Approximate values from a learned model for known or invented materials (not simulated directly).

With ML-DFT-r2SCAN, we obtain for the (111) surface plane of AcTe (Fm-3m) an electron work function of 3.64 eV. Calculations on the CuAu(101)/fluorite-structured BaF2(110) interface with ML-r2SCAN+rVV10 with HSE06 band edges yield an electron injection barrier of 4.20 eV.